Formula & Theory & Remark & EWF [eV] \\
\hline
crystalline NbZrN$_{2}$/a-ZrO$_{2}$ & ML-DFT-r2SCAN & a learned potential made the glass; this method failed a lab check & 3.52 \\
crystalline Ta$_{3}$MoN$_{4}$/a-Al$_{2}$O$_{3}$ & ML-DFT-r2SCAN & a learned potential made the glass; this method failed a lab check & 5.09 \\
Zn3W on amorphous SiO2 & ML-DFT-r2SCAN & a learned potential made the glass; this method failed a lab check & 3.99 \\
NbTi/a-ZrO$_{2}$ & ML-DFT-r2SCAN & a learned potential made the glass; this method failed a lab check & 3.83 \\
GaTa on amorphous Al2O3 & ML-DFT-r2SCAN & a learned potential made the glass; this method failed a lab check & 4.14 \\
SbMg/a-Al$_{2}$O$_{3}$, with 7 O/nm² at the interface & ML-DFT-r2SCAN & a learned potential made the glass; this method failed a lab check & 4.36 \\
Sr$_{3}$Bi/a-ZrO$_{2}$, with 4.5 O/nm² at the interface & ML-DFT-r2SCAN & a learned potential made the glass; this method failed a lab check & 3.51 \\
IrV/a-Al$_{2}$O$_{3}$ & ML-DFT-r2SCAN & a learned potential made the glass; this method failed a lab check & 4.32 \\
W3Si on amorphous Al2O3 & ML-DFT-r2SCAN & a learned potential made the glass; this method failed a lab check & 4.15 \\
Pt3Ir on amorphous HfO2 with 2 O/nm² between them & ML-DFT-r2SCAN & a learned potential made the glass; this method failed a lab check & 5.50 \\
crystalline WYN$_{2}$/a-ZrO$_{2}$ & ML-DFT-r2SCAN & a learned potential made the glass; this method failed a lab check & 3.63 \\
CuOs/a-Al$_{2}$O$_{3}$, with 7 O/nm² at the interface & ML-DFT-r2SCAN & a learned potential made the glass; this method failed a lab check & 5.69 \\
Os3Ir on amorphous Al2O3 & ML-DFT-r2SCAN & a learned potential made the glass; this method failed a lab check & 4.70 \\
Cu3Sc on amorphous HfSiO4 & ML-DFT-r2SCAN & a learned potential made the glass; this method failed a lab check & 3.86 \\
crystalline Ta$_{3}$NbN$_{4}$/a-Al$_{2}$O$_{3}$ & ML-DFT-r2SCAN & a learned potential made the glass; this method failed a lab check & 4.99 \\
AlMg/a-SiO$_{2}$ & ML-DFT-r2SCAN & a learned potential made the glass; this method failed a lab check & 3.52 \\